Values estimated by a neural network (not first-principles results).

When monoclinic Y$_{3}$MgMnAl$_{3}$Rh$_{4}$ (Cm) is calculated with ML-r²SCAN, the Poisson coefficient is 0.333.